Neural-network predictions for possibly hypothetical materials (not simulated directly)

Within ML-r2SCAN+rVV10 with HSE06 band edges, P63/mmc InGaO3(11-20) on I-42d CuInSe2(101) is found to have a valence offset (film less substrate) of -2.36 eV. Within ML-r2SCAN+rVV10 with HSE06 band edges, the zinc-blende BN (110)/CsBrCl<sub>2</sub> (11-20) [R-3m] interface is found to have a valence offset (film less substrate) of -0.75 eV. the Si<sub>2</sub>N<sub>2</sub>O (110)/CaSb<sub>2</sub>O<sub>6</sub> (10-12) interface was studied in ML-r2SCAN+rVV10 with HSE06 band edges, where its valence offset (film less substrate) equals 1.69 eV. the CrN (100)/InAs (110) interface was studied in ML-r2SCAN+rVV10 with HSE06 band edges, where its valence offset (film less substrate) equals -0.26 eV. Within ML-r2SCAN+rVV10 with HSE06 band edges, the KF (100)/Nb<sub>2</sub>O<sub>5</sub> (100) interface is found to have a valence offset (film less substrate) of -1.49 eV. the Li<sub>3</sub>As (0001)/AgGaTe<sub>2</sub> (103) interface was studied in ML-r2SCAN+rVV10 with HSE06 band edges, where its valence offset (film less substrate) equals 0.25 eV. Within ML-r2SCAN+rVV10 with HSE06 band edges, the GaSb (110)/hexagonal MoS<sub>2</sub> (0001) interface is found to have a valence offset (film less substrate) of 0.90 eV. Fd-3m C(110) on R-3m SrZrN2(10-14) was studied in ML-r2SCAN+rVV10 with HSE06 band edges, where its valence offset (film less substrate) equals -0.92 eV. Within ML-r2SCAN+rVV10 with HSE06 band edges, the Bi<sub>4</sub>O<sub>7</sub> (100)/InGaO<sub>3</sub> (0001) interface is found to have a valence offset (film less substrate) of 1.26 eV. Within ML-r2SCAN+rVV10 with HSE06 band edges, the RbAlF<sub>4</sub> (001)/BAsO<sub>4</sub> (100) interface, fit 2 is found to have a valence offset (film less substrate) of 3.57 eV. F-43m CdS(110) on R-3 MnTiO3(01-12) was studied in ML-r2SCAN+rVV10 with HSE06 band edges, where its valence offset (film less substrate) equals -0.14 eV. Within ML-r2SCAN+rVV10 with HSE06 band edges, the Sr<sub>2</sub>PdO<sub>3</sub> (001)/Pb<sub>2</sub>OClF (001) interface, fit 2 is found to have a valence offset (film less substrate) of 2.09 eV. Within ML-r2SCAN+rVV10 with HSE06 band edges, Pm-3m RbCaF3(110) on P2/c YTaO4(010) is found to have a valence offset (film less substrate) of -2.03 eV. the KAuO<sub>2</sub> (010)/ZnGeN<sub>2</sub> (010) interface was studied in ML-r2SCAN+rVV10 with HSE06 band edges, where its valence offset (film less substrate) equals 1.27 eV. Pm-3m KZnF3(110) on I4/mmm BaO2(001) was studied in ML-r2SCAN+rVV10 with HSE06 band edges, where its valence offset (film less substrate) equals -3.37 eV. Within ML-r2SCAN+rVV10 with HSE06 band edges, Pm-3m KTaO3(110) on Pm-3m LaAlO3(100) is found to have a valence offset (film less substrate) of -0.51 eV. I-42d AgInS2(101) on P21/c TaON(100) was studied in ML-r2SCAN+rVV10 with HSE06 band edges, where its valence offset (film less substrate) equals 1.67 eV. the Ba<sub>3</sub>SiO<sub>5</sub> (110)/MoSe<sub>2</sub> (0001) interface was studied in ML-r2SCAN+rVV10 with HSE06 band edges, where its valence offset (film less substrate) equals -0.25 eV. Ibam Ba2ZnBi2(110) on Pm-3m KMgF3(100) was studied in ML-r2SCAN+rVV10 with HSE06 band edges, where its valence offset (film less substrate) equals 7.04 eV. Within ML-r2SCAN+rVV10 with HSE06 band edges, C2/c Na3TaO4(001) on R-3m Cs2O(10-14) is found to have a valence offset (film less substrate) of -2.35 eV. R-3 CaSnF6(01-12) on Cmcm Ca3VN3(100) was studied in ML-r2SCAN+rVV10 with HSE06 band edges, where its valence offset (film less substrate) equals -6.51 eV. the InSe (0001) [P6<sub>3</sub>/mmc]/cubic GeTe (111) interface was studied in ML-r2SCAN+rVV10 with HSE06 band edges, where its valence offset (film less substrate) equals -1.36 eV. R-3m NaYS2(10-14) on P41212 SiO2(100) was studied in ML-r2SCAN+rVV10 with HSE06 band edges, where its valence offset (film less substrate) equals 2.39 eV. the AgGaS<sub>2</sub> (101)/MoO<sub>3</sub> (100) interface was studied in ML-r2SCAN+rVV10 with HSE06 band edges, where its valence offset (film less substrate) equals 2.52 eV.